1. La3AuOS5 [Pnma]: ML-DFT (r2SCAN) (remark: without LO-TO splitting) highest Γ-point phonon frequency 439 cm^-1
2. β-Al₀.₇₅Ga₁.₂₅O₃/β-Al₀.₇₅In₀.₅Ga₀.₇₅O₃ heterojunction (substrate: β-Al₀.₅In₀.₂₅Ga₁.₂₅O₃(010)): an ML model of a dielectric-dependent hybrid with spin–orbit coupling (remark: this method failed a lab check) valence-band edge of β-Al₀.₇₅Ga₁.₂₅O₃ above that of β-Al₀.₇₅In₀.₅Ga₀.₇₅O₃ -0.01 eV
3. cubic calcium peroxide [Pa-3, No. 205]: ML-DFT (r2SCAN) formation energy -2.06 eV/atom
4. orthorhombic Cu₂CaSiSe₄ [Pmn2₁, No. 31], neutral V_Cu center, in the copper-rich limit: ML-DFT (r2SCAN) formation energy 0.13 eV
5. Re impurity in Mo at T = 450 K: ML-DFT (r2SCAN) grain-boundary segregation free energy ΔG_seg -0.35 eV
6. orthorhombic Ag₅Au₂Al [Pbam, No. 55], (110) slab: ML-DFT (r2SCAN) work function Φ 4.45 eV
7. amorphous Si84La16 oxynitride with 61% N: ML-DFT (r2SCAN) (remark: a learned potential made the glass) static dielectric constant 10.4
8. monoclinic In₃Te₂S [C2/m, No. 12]: ML-DFT-PBEsol compression modulus 22.2 GPa
9. amorphous Si-O (9 at.% O, balance Si, 2.306 g/cm3): ML-r2SCAN+rVV10 (remark: a learned potential made the glass) Young's modulus 112 GPa
10. ZnSe/In₀.₆₈₇₅Ga₀.₃₁₂₅As₀.₁₂₅P₀.₈₇₅ heterojunction (substrate: GaAs(001)): ML-HSE06 with spin–orbit coupling (remark: this method failed a lab check) valence-band edge of ZnSe above that of In₀.₆₈₇₅Ga₀.₃₁₂₅As₀.₁₂₅P₀.₈₇₅ -0.57 eV
11. tetragonal Mn₆AlCu [P4/mmm, No. 123], (112) slab: ML-DFT (r2SCAN) work function Φ 4.51 eV
12. In0.3125Ga0.6875As/In0.875Ga0.125As on In0.55Ga0.45As(001): ML-HSE06 with spin–orbit coupling (remark: this method failed a lab check) conduction-band edge of In₀.₈₇₅Ga₀.₁₂₅As above that of In₀.₃₁₂₅Ga₀.₆₈₇₅As -0.18 eV
13. hexagonal Y₁₄Ti₇Cr₇Ga₇C₁₃ [P6/mmm, No. 191]: ML-DFT (r2SCAN) Drude plasma energy ħΩ_p 1.54 eV
14. W₅Si₃(101) (W5Si3 structure)/Co(0001) interface: ML-r2SCAN+rVV10 (remark: this method failed a lab check) work of separation 4.34 J m-2
15. amorphous boron aluminum titanium oxide (B₀.₇₂Al₀.₁₆Ti₀.₁₂O₁.₅₆): ML-r2SCAN with HSE06's shift (remark: a learned potential made the glass; this method failed a lab check) estimated Tauc gap 4.71 eV
16. amorphous hafnium silicon aluminum oxide (Hf₀.₅Si₀.₄₁Al₀.₀₉O₁.₉₅₅): ML-r2SCAN+rVV10 (remark: a learned potential made the glass) E_form -3.33 eV/atom
17. tetragonal Ti₂Ta₂In [I4/mmm, No. 139]: ML-DFT (r2SCAN) estimated E_g 0.00 eV
18. Immm K2PtS2(001) on P-4m2 AlInP2(001) [zincblende (100)]: ML-r2SCAN+rVV10 with HSE06 band edges valence-band edge of K₂PtS₂ above that of AlInP₂ -0.36 eV
19. BaRa3ZrTi3N8 [Cmce]: ML-DFT (r2SCAN) m_e* 0.66 m0
20. hexagonal PtGa [P6₃/mmc, No. 194], (10-11) slab: ML-DFT (r2SCAN) work function Φ 4.58 eV
21. amorphous aluminum yttrium silicon oxide (Al₀.₄₃Y₀.₃₆Si₀.₂₁O₁.₆₀₅): ML-r2SCAN+rVV10 (remark: a learned potential made the glass) E_form -3.42 eV/atom
22. Cu(001) on ZnAl2O4(001) (spinel structure): ML-r2SCAN+rVV10 with HSE06 band edges n-type SBH 2.42 eV
23. CdPt(PO4)2 [C2/m], Sm on Pt's site: ML-hybrid DFT (HSE06) (remark: further charges may be stable; 4f levels left out) (0/1−) level relative to the valence band maximum 0.50 eV
24. cubic Er₆Cu₁₆Si₇ [Fm-3m, No. 225]: ML-DFT (r2SCAN) room-temperature resistivity 42.8 μΩ-cm